Calculated results with some random noise added

At the approximate HSE06 level, Fe on Ga's site next to S on N's site in wurtzite GaN (P63mc) shows a binding energy (positive if they attract) (between neutral defects) of 1.26 eV. According to approximate HSE06, the Ga_Hf-V_O complex in HfZrO4 (Pc) (an ordered alloy) has a binding energy of the complex formed via Ga_Hf(0) + v_O(+2) → Ga_Hf–v_O(+2) of 0.72 eV. According to approximate HSE06, Ge on the Si sublattice adjacent to the As-on-Si substitution in α-quartz SiO2 has a binding energy when E_F lies at the valence band's top of -0.06 eV. At the approximate r2SCAN level, the -1 state of B in interstitial configuration in WSe2 (bulk 2H) shows an activation energy for migration (within the (0 0 1) plane) of 1.56 eV. At the approximate HSE06 level, a nearest-neighbor pair of Zr in place of one Al atom and Ge replacing an Al atom in wurtzite AlN (P63mc) shows a charge-conserving binding energy for Ge_Al(-1) + Zr_Al(0) → Ge_Al–Zr_Al(-1) of 1.25 eV. At the approximate HSE06 level, the H_i defect as a nearest neighbour of a vacant C site in 3C-SiC (F-43m) shows a transition level above valence band (+1/0) of 1.24 eV. At the approximate HSE06 level, the nearest-neighbour configuration of H at an interstitial site and one Cl atom in place of a host O atom in baddeleyite (ZrO2) shows an energy lowering upon pairing, Cl_O(+1) + H_i(+1) → Cl_O–H_i(+2) of 0.22 eV. According to approximate HSE06, the N vacancy in BN (F-43m) (remark: v_N can rearrange into a lower defect) has a ε(+3/+2) − E_V of 0.62 eV. At the approximate HSE06 level, the P_C-P_C complex in diamond (remark: P_C–P_C(-2) has rearranged away from the named sites; the host may rearrange around P_C–P_C(-2)) shows a binding energy at E_F = the conduction band's bottom of 3.39 eV. According to approximate HSE06, a single Ti atom replacing Si and Mg at a site normally held by Si on neighbouring sites in β-Si3N4 has a fixed-charge binding energy (q = -2) of 0.13 eV. According to approximate HSE06, the Si-on-Al substitution as a nearest neighbour of the La-on-Al substitution in alpha-Al2O3 (R-3c) has a (+3/+2) level measured from the valence band maximum of 0.3 eV. According to approximate HSE06, the Li_Zn substitutional defect and the N_O substitutional defect on neighbouring sites in wurtzite ZnO (remark: Li_Zn probably holds its hole too weakly here) has an energy released by the reaction Li_Zn(-1) + N_O(0) → Li_Zn–N_O(-1) of 0.34 eV. At the approximate HSE06 level, calcium in place of one tin atom in rutile SnO2 (remark: the host may rearrange around Ca_Sn(+2)) shows a +2/+1 thermodynamic level below the CBM of 2.62 eV. At the approximate HSE06 level, the N_O-Li_i pair in monoclinic HfO2 (P21/c) (remark: N_O–Li_i(+6) may not be converged; N_O(+5) may not be converged) shows a complex binding energy, N_O(+5) + Li_i(+1) → N_O–Li_i(+6) of -0.45 eV. According to approximate HSE06, a nearest-neighbor pair of a Zn vacancy and N replacing an O atom in crystalline InGaZnO4, with Ga and Zn ordered in rows (remark: N_O–v_Zn(+2) can rearrange into a lower defect; the host may rearrange around N_O–v_Zn(+2); N_O–v_Zn can rearrange into a lower defect; N_O(+4) may not be converged) has a binding energy (positive if they attract) (N_O(+4) + v_Zn(-2) → N_O–v_Zn(+2)) of 4.46 eV. According to approximate r2SCAN, the +2 state of Be_i in zinc-blende ZnSe has a hopping barrier for long-range diffusion (in all three dimensions) of 0.62 eV.